## Cu₂Mn₇P₄O₂₂ (#1)
ML-r2SCAN+U results
average electron effective mass: 3.6 m0

## CrO₂Cl₂ (#26)
ML-r2SCAN+rVV10 results
average electron effective mass: 6.3 m0

## Mo₄Bi₂Re₂CrCl₂₄ (#33)
ML-r2SCAN+U+rVV10 results
average electron effective mass: 21.9 m0

## MnCoSbCl₆ (#149)
ML-r2SCAN+U+rVV10 results
average electron effective mass: 10.2 m0

## C₁₀H₁₀F₂N₆O₆ (#14)
ML-r2SCAN+rVV10 results
average electron effective mass: 7.3 m0

## Mo₃Cu₄CrO₁₆ (#62)
ML-r2SCAN results
average electron effective mass: 17.2 m0

## CdSeO₄·2H₂O (#15)
ML-r2SCAN+rVV10 results
average electron effective mass: 0.49 m0

## C₁₅H₁₈N₂Ba (#2)
ML-r2SCAN+rVV10 results
average electron effective mass: 5.4 m0